Machine-learning estimates, not calculations

{"compound": "CoAl(110) on a Sn-terminated Zr2SnC(0001) substrate", "method": "ML-estimated r²SCAN+rVV10", "remark": "this method has passed no lab check, and failed one on pairs that react", "work of separation (WoS) [J/m²]": 2.88}
{"compound": "P63/mcm Zr5Si3(10-10)/I4/mmm K2HgO2(001) stack", "method": "ML-estimated r²SCAN+rVV10", "remark": "this method failed a lab check: work of separation", "work of interfacial separation [J/m²]": 2.93}
{"compound": "Fm-3m VN(100) on Fm-3m PbTe(100)", "method": "ML-estimated r²SCAN+rVV10", "remark": "this method failed a lab check: work of separation", "work of interfacial separation [J/m²]": 0.64}
{"compound": "I4/mmm MoSi2(001)/R-3c IrF3(10-14) stack", "method": "ML-estimated r²SCAN+rVV10", "remark": "this method failed a lab check: work of separation", "work of interfacial separation [J/m²]": 3.32}
{"compound": "P-3m1 MgBe2N2(10-11) on Immm CsS(011)", "method": "ML-estimated r²SCAN+rVV10", "work of interfacial separation [J/m²]": 0.31}
{"compound": "P6/mmm HfB2(10-11)/P63/mmc Ti3SiC2(10-12) stack", "method": "ML-estimated r²SCAN+rVV10", "work of interfacial separation [J/m²]": 4.08}
{"compound": "I4/mmm VNi3(112)/Pnma SrCO3(100) stack", "method": "ML-estimated r²SCAN+rVV10", "remark": "this method failed a lab check: work of separation", "work of interfacial separation [J/m²]": 1.01}
{"compound": "Immm Nb3B4(101)/I4/mcm Zr2Si(101) stack", "method": "ML-estimated r²SCAN+rVV10", "work of interfacial separation [J/m²]": 3.66}
{"compound": "CuZn(110) on SiC(10−10) (4H structure)", "method": "ML-estimated r²SCAN+rVV10", "remark": "this method failed its lab check", "work of separation (WoS) [J/m²]": 2.6}
{"compound": "Pm-3m SrTiO3(100) on Cmcm La3TaO7(001)", "method": "ML-estimated r²SCAN+rVV10", "work of interfacial separation [J/m²]": 1.9}
{"compound": "Cmcm ScSi(010)/P21/c XeF4(10-2) stack", "method": "ML-estimated r²SCAN+rVV10", "remark": "this method failed a lab check: work of separation", "work of interfacial separation [J/m²]": 8.03}
{"compound": "Pm-3m BaMoO3(111)/R-3m B(10-11) stack", "method": "ML-estimated r²SCAN+rVV10", "remark": "this method failed a lab check: work of separation", "work of interfacial separation [J/m²]": 3.27}
{"compound": "P63/mmc Hf(10-10)/P63/mmc Mg(10-10) stack", "method": "ML-estimated r²SCAN+rVV10", "work of interfacial separation [J/m²]": 2.74}
{"compound": "P-3m1 SiTe2(0001)/P42/mnm MgF2(110) stack", "method": "ML-estimated r²SCAN+rVV10", "remark": "this method failed a lab check: work of separation", "work of interfacial separation [J/m²]": 0.21}
{"compound": "R-3m PtTe(0001)/P63/mcm Sc5Ge3(0001) stack", "method": "ML-estimated r²SCAN+rVV10", "work of interfacial separation [J/m²]": 1.83}
{"compound": "I-43d Cu15Si4(110) on Fm-3m Pt(111)", "method": "ML-estimated r²SCAN+rVV10", "work of interfacial separation [J/m²]": 3.82}
{"compound": "Cu(001) on a PbO(001) substrate", "method": "ML-estimated r²SCAN+rVV10", "remark": "this method failed a lab check: a work of adhesion's change between two substrates", "work of separation (WoS) [J/m²]": 0.85}
{"compound": "Pm-3m NdCd(111)/R-3c Al2O3(0001) stack", "method": "ML-estimated r²SCAN+rVV10", "remark": "this method failed a lab check: work of separation", "work of interfacial separation [J/m²]": 2.18}
{"compound": "I4/mcm SrS2(100)/R-3m Ba3Nb2O8(01-12) stack", "method": "ML-estimated r²SCAN+rVV10", "work of interfacial separation [J/m²]": 1.15}
{"compound": "Re(0001) on TaB(111) (CrB structure)", "method": "ML-estimated r²SCAN+rVV10", "remark": "this method has passed no lab check, and failed one on pairs that react", "work of separation (WoS) [J/m²]": 5.12}
{"compound": "Fm-3m NbN(100)/P63/mmc Ta2GaC(0001) stack", "method": "ML-estimated r²SCAN+rVV10", "work of interfacial separation [J/m²]": 3.46}
{"compound": "Pm-3m NiAl(110) on P63/mmc LaSeF(10-10)", "method": "ML-estimated r²SCAN+rVV10", "remark": "this method failed a lab check: work of separation", "work of interfacial separation [J/m²]": 0.49}
{"compound": "P4/mbm Mo3B2(100)/Pm-3m BaSnO3(110) stack", "method": "ML-estimated r²SCAN+rVV10", "remark": "this method failed a lab check: work of separation", "work of interfacial separation [J/m²]": 3.26}
{"compound": "R-3m Sb(0001) on F-43m SiC(110)", "method": "ML-estimated r²SCAN+rVV10", "remark": "this method failed a lab check: work of separation", "work of interfacial separation [J/m²]": 1.35}
{"compound": "C2/m CuAl(001)/P4/nmm SrHCl(001) stack", "method": "ML-estimated r²SCAN+rVV10", "remark": "this method failed a lab check: work of separation", "work of interfacial separation [J/m²]": 0.45}
{"compound": "Sr(111) on a MoN(10−11) substrate", "method": "ML-estimated r²SCAN+rVV10", "remark": "this method has passed no lab check, and failed one on pairs that react", "work of separation (WoS) [J/m²]": 2.27}
{"compound": "R-3m PtCoO2(11-20) on P-31c Ti6O(0001)", "method": "ML-estimated r²SCAN+rVV10", "work of interfacial separation [J/m²]": 5.03}
{"compound": "P-3m1 SiTe2(0001)/I4/mmm Sr3Ti2O7(001) stack", "method": "ML-estimated r²SCAN+rVV10", "remark": "this method failed a lab check: work of separation", "work of interfacial separation [J/m²]": 0.4}
{"compound": "P4/mmm TiAlN2(001) [rock salt (100)]/F-43m InAs(100) stack", "method": "ML-estimated r²SCAN+rVV10", "remark": "this method failed a lab check: work of separation", "work of interfacial separation [J/m²]": 1.43}
{"compound": "Pm-3m HoRh(100)/P63/mmc Ti(0001) stack", "method": "ML-estimated r²SCAN+rVV10", "work of interfacial separation [J/m²]": 4.79}
{"compound": "P2/c YTaO4(001)/R-3c TeO3(01-12) stack", "method": "ML-estimated r²SCAN+rVV10", "work of interfacial separation [J/m²]": 2.44}
{"compound": "R-3m CsICl2(01-12)/R-3m Ba3Nb2O8(0001) stack", "method": "ML-estimated r²SCAN+rVV10", "work of interfacial separation [J/m²]": 0.26}